- Au9Zn2Mo (P4/mmm): ML-DFT (r2SCAN) predicted band gap 0.00 eV
- largely disordered HfV/a-HfO2 interface: ML-DFT (r2SCAN) (remark: a learned potential made the glass) unrelaxed work of separation 4.19 J/m²
- (100) KAlGeO4 surface (Pna2_1): ML-DFT (r2SCAN) ionization potential 5.57 eV
- LiCo2B2 (I4/mmm): ML-DFT (r2SCAN) predicted band gap 0.00 eV
- junction between Ge and AlP (substrate: GaAs(001)): ML-HSE06 + SOC (remark: this method failed a lab check) electron barrier from the first layer into the second -0.44 eV
- crystalline Ru3Hf/a-Al2O3 interface: ML-DFT (r2SCAN) (remark: a learned potential made the glass) unrelaxed work of separation 2.95 J/m²
- C8H8MgN6S2 (P2_1/c): ML-r2SCAN+rVV10 hole mass 7.3 m_e
- (101) KCo2GaS4 surface (I-42m): ML-r2SCAN+rVV10 ionization potential 4.73 eV
- Rh (111)–Y2SiO5 (001) (X2 oxyorthosilicate structure) interface: ML-r2SCAN+rVV10 with HSE06 band edges electron barrier 3.71 eV
- WO(AsO4) (C2/c): ML-hybrid DFT (HSE06) predicted band gap 1.34 eV
- a-Al10Ge32Se58: ML-r2SCAN+D3 (remark: a learned potential made the glass) formation energy -0.33 eV/atom
- Cu3Sc2W2O12 (Pn-3), (100) surface: ML-r2SCAN+U ionization potential 6.37 eV